F2SbAs in I-42d; ML-r²SCAN+rVV10 and r²SCAN; highest piezoelectric harvester figure of merit 2.26 GPa
Al2Ag5GeSb5Se15 in Cm; ML-r2SCAN; highest piezoelectric harvester figure of merit 0.92 GPa
Cu2MoO4(TeO3) in P2_1; ML-r2SCAN; highest piezoelectric harvester figure of merit 1.81 GPa
WMo3Se4S4 in P3m1; ML-r²SCAN+rVV10 and r²SCAN; highest piezoelectric harvester figure of merit 0.00 GPa
Mg2Ti3O8 in P6_3mc; ML-r2SCAN; highest piezoelectric harvester figure of merit 1.95 GPa
Ru2BO4(AsO4) in I-4m2; ML-r2SCAN; highest piezoelectric harvester figure of merit 1.32 GPa
ZnMnAl4Se8 in P-4; ML-r²SCAN+rVV10 and r²SCAN; highest piezoelectric harvester figure of merit 0.27 GPa
BaCr2O7 in P21; ML-r2SCAN; highest piezoelectric harvester figure of merit 0.79 GPa
La2InBiO6 in Cmc2_1; ML-r2SCAN; highest piezoelectric harvester figure of merit 2.80 GPa
SbPO2F2 in P2_1; ML-r²SCAN+rVV10 and r²SCAN; highest piezoelectric harvester figure of merit 2.06 GPa
Cu2BeSeS4 in I-42m; ML-r2SCAN; highest piezoelectric harvester figure of merit 0.17 GPa
BaV2N4 in Cc; ML-r2SCAN; highest piezoelectric harvester figure of merit 7.48 GPa
Sm3MnAlS7 in P63; ML-r²SCAN and HSE06; highest piezoelectric harvester figure of merit 3.70 GPa
CaIr2SnO6 in Amm2; ML-r2SCAN; highest piezoelectric harvester figure of merit 6.00 GPa
LiBa4GeO4(CO3)2 in I-42m; ML-r2SCAN; highest piezoelectric harvester figure of merit 0.85 GPa
TiPdPb in F-43m; ML-r2SCAN; highest piezoelectric harvester figure of merit 1.37 GPa
Ag3NbTe4 in P-43m; ML-r²SCAN+rVV10 and r²SCAN; highest piezoelectric harvester figure of merit 0.17 GPa
CdGa2Se4 in P-42m; ML-r²SCAN and PBEsol+U; highest piezoelectric harvester figure of merit 0.26 GPa
HMnFe4O8 in F-43m; ML-r²SCAN+U and HSE06; highest piezoelectric harvester figure of merit 0.26 GPa
SrAgInF6 in P4_2nm; ML-r2SCAN; highest piezoelectric harvester figure of merit 0.11 GPa
Se2S in P1; ML-r²SCAN+rVV10 and r²SCAN; highest piezoelectric harvester figure of merit 0.22 GPa
BaAlF5 in P2_12_12_1; ML-r²SCAN+U and HSE06; highest piezoelectric harvester figure of merit 0.40 GPa
Sr8PtGe2O14 in C2; ML-r2SCAN; highest piezoelectric harvester figure of merit 5.90 GPa
Lu5Al3O12 in I212121; ML-r2SCAN; highest piezoelectric harvester figure of merit 0.28 GPa
CsK7F29 in P1; ML-r²SCAN and HSE06; highest piezoelectric harvester figure of merit 0.25 GPa
Sr2CuGe2O7 in P-42_1m; ML-r²SCAN and HSE06; highest piezoelectric harvester figure of merit 0.67 GPa
Cu2CdSiTe2Se2 in C2; ML-r2SCAN; highest piezoelectric harvester figure of merit 0.10 GPa
CuSN2 in P3; ML-r2SCAN; highest piezoelectric harvester figure of merit 1.18 GPa
NaInGeSe4 in I-4; ML-r2SCAN; highest piezoelectric harvester figure of merit 3.18 GPa
Y9MgCr2SnO18 in Amm2; ML-r2SCAN; highest piezoelectric harvester figure of merit 3.04 GPa
Ga2SbAs in I-42d; ML-r2SCAN; highest piezoelectric harvester figure of merit 0.49 GPa